Source of all values: a machine-learned model estimating the named method's output, not calculations or measurements. Some random noise has been added.

For reference, the surrogate HSE binding energy (positive if they attract) (between neutral defects) for the complex formed by interstitial Cl and interstitial Ti in rhombohedral lanthanum aluminate is 4.3 eV.
Applied to Ag at the Ge position next to a Ge-site vacancy in rutile germanium oxide, surrogate HSE gives the binding energy (positive if they attract) (between neutral defects) as 0.9 eV.
We report the surrogate HSE complex binding energy (neutral pair from neutral constituents, positive means attraction) for a defect pair of the chlorine interstitial and bromine substituting for oxygen in zinc(II) oxide (ZnO) as about 1.77 eV.
Q: What is the surrogate HSE binding energy (positive if bound) for neutral defects for interstitial Ta complexed with Re at the Si position in 3C-CSi? A: about 2.5 eV.
With surrogate HSE, the binding energy (positive if they attract) (between neutral defects) for the Nb–B complex (Nb_Hf–B_i) in monoclinic hafnium oxide is 0.4 eV.
Modelling the cobalt interstitial paired with the chromium interstitial in zinc-blende GaP (F-43m) with surrogate HSE, one finds that the Eb (neutral pair from neutral constituents, energy cost of separating the pair) is 1.1 eV.
